compound; symmetry; case; theory; remark; result
gittinsite (ZrCaSi2O7); -; P atom occupying a Si lattice site (P(Si)), under the most favorable growth conditions for the defect; ML-r²SCAN with HSE06 band edges; further charges may be stable; defect formation energy ΔH_D,q (q = 0, E_F = E_V) 1.77 eV
NiP10; P-1, #2; (110)-oriented surface; ML-r²SCAN+rVV10; -; predicted surface gap 0.58 eV
Ir3WCa3; P6_3/mmc, #194; -; ML-r2SCAN meta-GGA; -; ρλ along the most favorable axis 12.2 ×10⁻¹⁶ Ω m²
CaLa; Cmcm, #63; -; ML-r2SCAN meta-GGA; -; maximum plasma energy ħω_p 2.56 eV
Au7Mg2Ba3; R-3m, #166; -; ML-r2SCAN meta-GGA; -; ε_2^inter(1.5 eV) 19.4
Cu8Sr3Ge4; P6_3mc, #186; -; ML-r2SCAN meta-GGA; -; elastic constant C13 48 GPa
Ti6Bi4P; Amm2; -; ML-r²SCAN+rVV10; -; ε′(633 nm) 3.2
ordered CoSb2.25P0.75; R-3, #148; -; ML-r²SCAN+rVV10; -; density 7.32 g cm⁻³
CuRhNiTa; I-4m2, #119; -; ML-r2SCAN meta-GGA; -; elastic constant C44 121.0 GPa
Mg4Ru2Sr; P4_2/mnm, #136; -; ML-r2SCAN meta-GGA; -; unscreened plasma energy of the conduction electrons 3.18 eV
NiMg3; Cmcm, #63; -; ML-r2SCAN meta-GGA; -; abs((N_↑ − N_↓)/(N_↑ + N_↓)) at E_F 2.9 %
Li4IBrF2; Pmn2_1, #31; -; ML-r²SCAN+rVV10; -; valence-band separation E_v1 − E_v2 0.037 eV